# A fitted model's guesses for possibly hypothetical materials (not first-principles results)

CeCoS$_{3}$ (Fmmm), Co/Ce site exchange, charge: 0
functional: ML-DFT (r2SCAN)
formation energy of a pair of neighbouring anti-site defects: 3.03 eV

MnPtCo$_{2}$ (Fm$\bar{3}$m), Mn/Pt site exchange, charge: 0
functional: ML-DFT (r2SCAN)
formation energy of a pair of neighbouring anti-site defects: 0.84 eV

TaB$_{2}$ (P6/mmm), B/Ta site exchange, charge: 0
functional: ML-DFT (r2SCAN)
formation energy of a pair of neighbouring anti-site defects: 8.60 eV

In$_{3}$Mn$_{2}$Hf$_{3}$ (P$\bar{6}$2m), Hf/In site exchange, charge: 0
functional: ML-DFT (r2SCAN)
formation energy of a pair of neighbouring anti-site defects: 1.25 eV

Ga2SiO5 (Pnnm), Ga and Si on each other's sites, charge: 0
functional: ML-DFT (r2SCAN)
formation energy of a pair of neighbouring anti-site defects: 1.11 eV

Ho3Pt2Al9 (Immm), Al and Pt on each other's sites, charge: 0
functional: ML-DFT (r2SCAN)
formation energy of a pair of neighbouring anti-site defects: 0.71 eV

Li4Ga3NbO12 (R3), Nb and Ga on each other's sites, charge: 0
functional: ML-DFT (r2SCAN)
formation energy of a pair of neighbouring anti-site defects: 0.52 eV

YV2Ge20 (Fd-3m), Ge and Y on each other's sites, charge: 0
functional: ML-DFT (r2SCAN)
formation energy of a pair of neighbouring anti-site defects: 2.28 eV

In$_{2}$Se$_{2}$S (R3m), In/Se site exchange, charge: 0
functional: ML-r²SCAN+rVV10
formation energy of a pair of neighbouring anti-site defects: 3.69 eV

Mo$_{3}$HfO$_{6}$ (C2), Hf/Mo site exchange, charge: 0
functional: ML-DFT (r2SCAN)
formation energy of a pair of neighbouring anti-site defects: 0.23 eV

Sn$_{4}$Co$_{8}$Gd$_{3}$ (P6$_{3}$mc), Gd/Sn site exchange, charge: 0
functional: ML-DFT (r2SCAN)
formation energy of a pair of neighbouring anti-site defects: 1.80 eV

Li4Ta3NbO12 (R3), Nb and Ta on each other's sites, charge: 0
functional: ML-DFT (r2SCAN)
formation energy of a pair of neighbouring anti-site defects: -0.03 eV

Al$_{4}$CuTa$_{2}$ (Cmcm), Cu/Al site exchange, charge: 0
functional: ML-DFT (r2SCAN)
formation energy of a pair of neighbouring anti-site defects: 0.77 eV

TiSb (Pmma), Sb/Ti site exchange, charge: 0
functional: ML-DFT (r2SCAN)
formation energy of a pair of neighbouring anti-site defects: 3.53 eV

VTa$_{4}$S$_{8}$ (P6$_{3}$/mmc), Ta/V site exchange, charge: 0
functional: ML-DFT (r2SCAN)
formation energy of a pair of neighbouring anti-site defects: 1.32 eV

Ba4IrO6 (R-3c), Ba and Ir on each other's sites, charge: 0
functional: ML-DFT (r2SCAN)
formation energy of a pair of neighbouring anti-site defects: 3.68 eV

Co$_{2}$Ba$_{3}$N$_{4}$ (C2/c), Co/Ba site exchange, charge: 0
functional: ML-DFT (r2SCAN)
formation energy of a pair of neighbouring anti-site defects: 3.74 eV

CaSrTi2O6 (P4/mmm), Ca and Sr on each other's sites, charge: 0
functional: ML-DFT (r2SCAN)
formation energy of a pair of neighbouring anti-site defects: 0.18 eV

LaSAt (R$\bar{3}$m), La/S site exchange, charge: 0
functional: ML-DFT (r2SCAN)
formation energy of a pair of neighbouring anti-site defects: 7.57 eV

Ta$_{3}$ScMg$_{2}$C$_{4}$ (P4/mmm), C/Ta site exchange, charge: 0
functional: ML-DFT (r2SCAN)
formation energy of a pair of neighbouring anti-site defects: 8.78 eV

Ra$_{3}$As$_{2}$O$_{8}$ (P$\bar{3}$m1), O/Ra site exchange, charge: 0
functional: ML-DFT (r2SCAN)
formation energy of a pair of neighbouring anti-site defects: 7.72 eV

La2PtZn3 (Pmm2), Pt and Zn on each other's sites, charge: 0
functional: ML-DFT (r2SCAN)
formation energy of a pair of neighbouring anti-site defects: 0.24 eV

Si3As (Pm-3n), As and Si on each other's sites, charge: 0
functional: ML-DFT (r2SCAN)
formation energy of a pair of neighbouring anti-site defects: 0.39 eV

Cu$_{2}$AgPO$_{4}$ (Pmn2$_{1}$), Ag/Cu site exchange, charge: 0
functional: ML-DFT (r2SCAN)
formation energy of a pair of neighbouring anti-site defects: 0.24 eV